| Crystal | Symmetry | Functional | Result |
|---|---|---|---|
| Ni2SiSeS2 | P1 | ML-DFT (r2SCAN) | largest sphere-integrated spin magnetisation 0.83 μB |
| GdCdS₂I | Pnma | ML-DFT (r2SCAN) | F_vib including zero-point energy at 600 K -199 meV atom⁻¹ |
| TiO₂(112) (I4₁/amd)/orthorhombic Ca₃VN₃(100) | - | ML-r²SCAN+rVV10 | smallest cross-interface atomic separation 2.12 angstrom |
| AlFeB6Mo6 | Cmcm | ML-DFT (r2SCAN) | relative change in magnetic moment per unit volumetric strain, (dM/M)/(dV/V) 2.05 |